This document contains no calculations or measurements, only machine-learned estimates of what each named method would give. Some random noise has been added.

When S(i)–Li(i) in Si-I is treated with ML-HSE06 hybrid DFT, the complex binding energy for neutral defects (positive = bound) is about 0.39 eV.
The predicted pairing energy (energy cost of separating the pair) for neutral pair from neutral constituents for a substitutional Bi dopant adjacent to Al in an interstitial position (Bi_{Ge}–Al_{i}) in Ge (germanium), using ML-HSE06 hybrid DFT, is about -0.05 eV.
Density functional theory with ML-HSE06 hybrid DFT puts the binding energy (positive if they attract) (between neutral defects) for Co on Si's site next to interstitial W in zinc-blende SiGe (F-43m, an ordered alloy) at 2.09 eV.
For a substitutional Se dopant complexed with interstitial B in Ge, the binding energy (positive if they attract) (between neutral defects) expected from ML-HSE06 hybrid DFT is 2.37 eV.
